# Learned estimates of DFT results for possibly hypothetical materials

CBTS [No. 152] | ML-r2SCAN | largest shear d: 5.1 pC/N
Ba₂Sr₂BiSbSe [No. 107] | ML-r2SCAN+rVV10 and r2SCAN | largest shear d: 2.56 pC/N
Tl₂SeS [No. 8] | ML-r2SCAN+rVV10 and r2SCAN | largest shear d: 44 pC/N
Sr₂FeCu₂GaO₇ [No. 46] | ML-r2SCAN and HSE06 | largest shear d: 6.1 pC/N
BaCaZn2F8 [I-4] | ML-r2SCAN | largest shear d: 15.7 pC/N
Co₄Be₃Si₃N₁₂S [No. 218] | ML-r2SCAN | largest shear d: 1.49 pC/N
Al₄Sb₃P [No. 215] | ML-r2SCAN | largest shear d: 1.83 pC/N
MgCdSe2 [P3m1] | ML-r2SCAN | largest shear d: 13.6 pC/N